According to ML-r2SCAN, VPdAu6 (P4/mmm) has a Drude plasma frequency of 3.6 eV.
At the ML-r2SCAN level, LaCo2BP (I4mm) shows a Drude plasma frequency of 3.7 eV.
At the ML-r2SCAN level, Ca2NiRh3Si4 (P-4m2) shows a Drude plasma frequency of 4.2 eV.
At the ML-r2SCAN level, LaRh2B2O (P4/mmm) shows a Drude plasma frequency of 4.2 eV.
At the ML-r2SCAN level, Ti3WC4 (R-3m) shows a Drude plasma frequency of 4.4 eV.
According to ML-r2SCAN+rVV10, La6SnSb2Te3 (C2/m) has a Drude plasma frequency of 3.3 eV.
At the ML-r2SCAN level, PdAl4Ge4 (P1) shows a Drude plasma frequency of 2.8 eV.
At the ML-r2SCAN level, ScCu2Zn (P63/mmc) shows a Drude plasma frequency of 5.1 eV.
At the ML-r2SCAN+rVV10 level, LuTaOs2 (Fm-3m) shows a Drude plasma frequency of 2.7 eV.
At the ML-r2SCAN+rVV10 level, Sr3Al2Te4Pd (Pmm2) shows a Drude plasma frequency of 1.7 eV.
According to ML-r2SCAN, Fe2BPt4Rh4 (C2/m) has a Drude plasma frequency of 3.6 eV.
At the ML-r2SCAN level, Ba3Sr2Ti7Ni3Pd2 (P3m1) shows a Drude plasma frequency of 1.9 eV.